Estimates, from a fitted model

# ML-estimated static dielectric constant; ML-estimated ΔH_f [eV atom⁻¹]
SrHf0.9Ti0.1O3 | 33.8, -3.7
Sr2TmNbO6 | 27.6, -3.4
RbLaCl$_{4}$O$_{12}$ | 6.5, -0.78
CsNdNb$_{2}$S$_{7}$ | 28.3, -1.5
BiAsTeSe$_{2}$ | 144, -0.20
HoGaO$_{3}$ | 14.1, -3.1
Tb$_{2}$CuSi$_{4}$O$_{12}$ | 7.6, -3.1
K$_{0.8}$Cs$_{1.2}$TcF$_{6}$ | 6.6, -2.8
Mg$_{1.72}$Ni$_{0.28}$SiO$_{4}$ (space group Pnma) | 6.8, -3.0
Ca4Nb4Cd6Ge3O26 | 22.5, -2.4
CoAsO$_{4}$ (space group P3$_{1}$21) | 7.0, -1.4
Se$_{2}$Br$_{2}$O (space group Cmc2$_{1}$) | 7.1, -0.38
CaZn3Ti4O12 | 133, -2.9
Er$_{0.95}$TaTiB$_{0.05}$O$_{6}$ | 27.8, -3.4
Ba$_{0.92}$Rb$_{0.08}$MgAsF (space group P4/nmm) | 13.1, -2.2
Ba$_{3}$CoNb$_{2}$S$_{9}$ | 24.8, -1.6
Sr$_{2}$MgSi$_{2}$O$_{4.9}$Se$_{2.1}$ | 8.4, -2.8
Ti$_{0.82}$Sn$_{0.18}$PbS$_{3}$ | 88, -1.0
Cs$_{0.1}$Na$_{0.9}$F | 5.7, -3.0
Te$_{0.9}$S$_{0.1}$ | 36.7, -0.01
Ba3Nb2MnS9 (space group P-3m1) | 32.9, -1.7
Na$_{3}$GdSi$_{6}$S$_{15}$ | 8.7, -1.1
Ca(BrO$_{3}$)$_{2}$ | 6.8, -0.78
La$_{0.2}$Ca$_{0.8}$NiN$_{3}$ | 13.8, -0.34
potassium lead tribromide (KPbBr$_{3}$) | 18.5, -1.4
Ho1.89Ni0.11O3 | 12.8, -3.8
Rb$_{3}$BiSe$_{3}$ | 8.8, -1.1
FeBrO | 10.1, -1.3
NdFeMoO$_{6}$ | 19.9, -2.5
SmTiSbO6 | 20.6, -2.9
Ba$_{4}$ScSbO$_{8}$ (space group Cmmm) | 19.8, -3.0
MgCr$_{3}$Ni$_{3}$Os$_{3}$O$_{19}$ | 14.0, -1.6